Surrogate-model predictions

I4/mmm Pt2Si(100) on I-42d AgGaSe2(110); ML-predicted r2SCAN+rVV10 (remark: this method failed a lab check: work of separation); work of separation: 1.27 J m⁻²
Cmcm VB(001) on P21 Te2O5(100); ML-predicted r2SCAN+rVV10 (remark: this method failed a lab check: work of separation); work of separation: 3.31 J m⁻²
Pm-3m VIr3(100) on Pm-3m ScRh3(100); ML-predicted r2SCAN+rVV10; work of separation: 7.21 J m⁻²
NdHg (111)/HoHg (111) stack; ML-predicted r2SCAN+rVV10; work of separation: 2.58 J m⁻²
R-3m PtCoO2(0001) on P63mc BeO(0001)A; ML-predicted r2SCAN+rVV10 (remark: this method failed a lab check: work of separation); work of separation: 1.86 J m⁻²
Ni2In3 (0001)/Cs2PbCl6 (111) stack; ML-predicted r2SCAN+rVV10 (remark: this method failed a lab check: work of separation); work of separation: 1.2 J m⁻²
CaAgAs (10-10)/hexagonal CdS (0001)B stack; ML-predicted r2SCAN+rVV10; work of separation: 1.35 J m⁻²
Sr (001)/CaTiO3 (100) stack; ML-predicted r2SCAN+rVV10 (remark: this method failed a lab check: a work of adhesion's change between two substrates); work of separation: 0.97 J m⁻²
CaSe (100)/Ca2PI (10-14) stack; ML-predicted r2SCAN+rVV10; work of separation: 0.35 J m⁻²
MgBe2N2 (10-11)/CdO (100) stack; ML-predicted r2SCAN+rVV10; work of separation: 1.09 J m⁻²
AlTi4N3 (0001)/PbTi3O7 (001) stack; ML-predicted r2SCAN+rVV10 (remark: this method failed a lab check: work of separation); work of separation: 3.43 J m⁻²
AlP (100)/Cu3TaSe4 (100) stack; ML-predicted r2SCAN+rVV10; work of separation: 0.96 J m⁻²
P6/mmm ScB2(11-20) on I4/mcm Hf2Si(101); ML-predicted r2SCAN+rVV10; work of separation: 3.36 J m⁻²
HfH2 (101)/In (101) stack; ML-predicted r2SCAN+rVV10; work of separation: 1.93 J m⁻²
YbHg (111)/TmAu (111) stack; ML-predicted r2SCAN+rVV10; work of separation: 2.6 J m⁻²
ThNi2 (10-10)/NbSb2 (001) stack; ML-predicted r2SCAN+rVV10; work of separation: 3.86 J m⁻²
Fm-3m VN(100) on Pnma SnS(100); ML-predicted r2SCAN+rVV10 (remark: this method failed a lab check: work of separation); work of separation: 0.59 J m⁻²
Fm-3m ScS(100) on Im-3m Mo(111); ML-predicted r2SCAN+rVV10; work of separation: 2.51 J m⁻²
P-3m1 TiSe2(0001) on I4/mcm CoSn2(110); ML-predicted r2SCAN+rVV10; work of separation: 0.56 J m⁻²
P63/mcm Y5Ge3(10-10) on Fd-3m PrMg2(110); ML-predicted r2SCAN+rVV10; work of separation: 2.18 J m⁻²
HoAs (100)/Mo3Te4 (11-20) stack; ML-predicted r2SCAN+rVV10; work of separation: 0.62 J m⁻²
Tm (0001)/NdMg2 (100) stack; ML-predicted r2SCAN+rVV10; work of separation: 2.14 J m⁻²
Ti2Se (010)/SrTl (110) stack; ML-predicted r2SCAN+rVV10; work of separation: 1.7 J m⁻²
ScB2 (0001)/SrSe (100) stack; ML-predicted r2SCAN+rVV10 (remark: this method failed a lab check: work of separation); work of separation: 0.93 J m⁻²